Y2IrPt3Si4 (P-4m2) by ML-r2SCAN → ε1 at 633 nm 2.4
Dy2Ni2Si (C2/c) by ML-r2SCAN → ε1 at 633 nm -2.0
Sr2Pd4Ga3Ge (P-4m2) by ML-r2SCAN → ε1 at 633 nm -14.1
Mg2In5Bi5 (C2/m) by ML-r2SCAN+rVV10 → ε1 at 633 nm -12.5
KCd4As2P (R-3m) by ML-r2SCAN+rVV10 → ε1 at 633 nm 13.3
Sr3ScAlIn7 (Pc) by ML-r2SCAN → ε1 at 633 nm -5.3
La8Zn2Ge (C2/m) by ML-r2SCAN → ε1 at 633 nm -10.4
CaLaAs6 (Cm) by ML-r2SCAN → ε1 at 633 nm 12.1
W2MgAl (P4/mmm) by ML-r2SCAN → ε1 at 633 nm 8.5
Al5Ga (P4/mmm) by ML-r2SCAN → ε1 at 633 nm -50.8
CaNb3S6 (P63/mcm) by ML-r2SCAN → ε1 at 633 nm 14.2
ZnBi2 (I4_122) by ML-r2SCAN+rVV10 → ε1 at 633 nm 4.0
ZrMnZn4 (F-43m) by ML-r2SCAN → ε1 at 633 nm -1.9
Ti3Fe2Co (P4/mmm) by ML-r2SCAN → ε1 at 633 nm 10.1
NiPd3Be (Immm) by ML-r2SCAN → ε1 at 633 nm -9.7
Ti3TaMn (C2/m) by ML-r2SCAN → ε1 at 633 nm 5.2
Sm3Ni3Mg2 (Cmcm) by ML-r2SCAN → ε1 at 633 nm -4.8
V2Co9Li (P4/mmm) by ML-r2SCAN → ε1 at 633 nm -6.7
Ca2Au2Sn (C2/c) by ML-r2SCAN → ε1 at 633 nm -8.1
W2PtPd6 (P2/m) by ML-r2SCAN → ε1 at 633 nm -4.6
Al2ZnAg (P4/mmm) by ML-r2SCAN → ε1 at 633 nm -29.5
Hf3ZrTa16Mo4 (P-3) by ML-r2SCAN → ε1 at 633 nm -2.6
Ta3MnFe2 (Cmmm) by ML-r2SCAN → ε1 at 633 nm 11.0
Y2Pd3ZnSn4 (P-4m2) by ML-r2SCAN → ε1 at 633 nm 0.6
NSi2Au6 (C2/m) by ML-r2SCAN → ε1 at 633 nm -6.3
Zr2Ti4CuPd (P4/mmm) by ML-r2SCAN → ε1 at 633 nm -8.2
Pd3SiB (C2/m) by ML-r2SCAN → ε1 at 633 nm 2.2
La4Y2SbTe (P2/m) by ML-r2SCAN+rVV10 → ε1 at 633 nm -3.4
ZrZnCa2 (P4/mmm) by ML-r2SCAN → ε1 at 633 nm -7.0
Mg13Ta2InNiAg (Fdd2) by ML-r2SCAN → ε1 at 633 nm -11.1
niobium monosulfide (NbS) (P6_3/mmc) by ML-r2SCAN → ε1 at 633 nm -4.5
NbBi (P6_3/mmc) by ML-r2SCAN → ε1 at 633 nm 5.1